Machine-learning estimates, not calculations

Formula & Theory & Remark & Work of separation [J/m²] \\
\hline
KSmS$_{2}$ (10-14) with a Ba$_{2}$Nb$_{5}$O$_{9}$ (001) overlayer & surrogate r²SCAN+rVV10 & this method failed a lab check: work of separation & 1.28 \\
Cu$_{2}$CdGeTe$_{4}$ (110) with a TaON (100) overlayer & surrogate r²SCAN+rVV10 & - & 0.55 \\
AlAs (110) with a SrWO$_{4}$ (001) overlayer & surrogate r²SCAN+rVV10 & - & 0.75 \\
InGaAs$_{2}$ (112) [zincblende (110)] with a PdAs$_{2}$ (110) overlayer & surrogate r²SCAN+rVV10 & this method failed a lab check: work of separation & 1.29 \\
NbB$_{2}$ (10-11) with a Sn (100) overlayer & surrogate r²SCAN+rVV10 & - & 1.55 \\
CaMgC$_{2}$O$_{6}$ (21-34) with a TiB$_{2}$ (10-11) overlayer & surrogate r²SCAN+rVV10 & this method failed a lab check: work of separation & 0.76 \\
R-3m PtCoO2(01-12) on P63/mmc Mo2GaC(10-12) & surrogate r²SCAN+rVV10 & - & 2.36 \\
YGe (001) with a ScB$_{2}$ (11-20) overlayer & surrogate r²SCAN+rVV10 & - & 2.89 \\
Fe$_{3}$O$_{4}$ (111) with a PrH$_{2}$ (111) overlayer & surrogate r²SCAN+rVV10 & - & 2.15 \\
Rb$_{3}$AuO (110) with a Hf (0001) overlayer & surrogate r²SCAN+rVV10 & this method failed a lab check: work of separation & 1.31 \\
BaO (100) with a Ru (0001) overlayer & surrogate r²SCAN+rVV10 & this method failed a lab check: work of separation & 0.88 \\
Rh (111)/B-terminated rhombohedral MoB2-structured MoB$_{2}$ (0001) interface & surrogate r²SCAN+rVV10 & this method has passed no lab check, and failed one on pairs that react & 4.8 \\
Ca$_{2}$Ge (001) with a NbGa$_{3}$ (001) overlayer & surrogate r²SCAN+rVV10 & this method failed a lab check: work of separation & 1.49 \\
Pm-3m Pd3Sn(111) on P6/mmm NbB2(0001) & surrogate r²SCAN+rVV10 & - & 4.22 \\
K$_{2}$Te (110) with a Sr$_{2}$NBr (10-14) overlayer & surrogate r²SCAN+rVV10 & - & 0.38 \\
hexagonal Co (0001) with an YH$_{2}$ (111) overlayer & surrogate r²SCAN+rVV10 & - & 2.36 \\
Ni$_{3}$N (0001) with a Fe$_{3}$Si (111) overlayer & surrogate r²SCAN+rVV10 & - & 4.64 \\
V$_{2}$O$_{5}$ (001) with a CsICl$_{2}$ (01-12) overlayer & surrogate r²SCAN+rVV10 & - & 0.29 \\
trigonal GeO$_{2}$ (10-10) with a Ba$_{5}$Nb$_{4}$O$_{15}$ (0001) overlayer & surrogate r²SCAN+rVV10 & - & 0.95 \\
Pm-3m YbIn(111) on Fm-3m KCl(100) & surrogate r²SCAN+rVV10 & this method failed a lab check: work of separation & 0.43 \\
Ir (001)/fluorite-structured PbF$_{2}$ (110) interface & surrogate r²SCAN+rVV10 & this method failed a lab check: a work of adhesion's change between two substrates & 0.83 \\
KLaO$_{2}$ (0001) with a LiGa (100) overlayer & surrogate r²SCAN+rVV10 & this method failed a lab check: work of separation & 0.37 \\
Pnma Ni3B(010) on Pm-3m TiTc(111) & surrogate r²SCAN+rVV10 & - & 5.08 \\
CsS (010) with an Au (111) overlayer & surrogate r²SCAN+rVV10 & this method failed a lab check: work of separation & 0.66 \\
cubic GaN (110) with an InGaSb$_{2}$ (100) [zincblende (110)] overlayer & surrogate r²SCAN+rVV10 & - & 1.14 \\
I4/mmm TaNi2(112) on Immm Na2PtO2(001) & surrogate r²SCAN+rVV10 & this method failed a lab check: work of separation & 2.31 \\
GaAs (110) with a BaNb$_{4}$O$_{6}$ (001) overlayer & surrogate r²SCAN+rVV10 & this method failed a lab check: work of separation & 0.67 \\
Y$_{2}$BiO$_{2}$ (101) with a fcc Co (110) overlayer & surrogate r²SCAN+rVV10 & - & 1.65 \\
CoAl (110)/Ga$_{2}$O$_{3}$ (100) (β-gallia type) interface & surrogate r²SCAN+rVV10 & this method failed a lab check: a work of adhesion's change between two substrates & 0.87 \\
BeS (100) with an InI (010) overlayer & surrogate r²SCAN+rVV10 & - & 0.79 \\
YbHg (111) with a TiB (001) overlayer & surrogate r²SCAN+rVV10 & - & 2.45 \\
HgF$_{2}$ (110) with an Ag$_{2}$SO$_{4}$ (011) overlayer & surrogate r²SCAN+rVV10 & - & 0.94 \\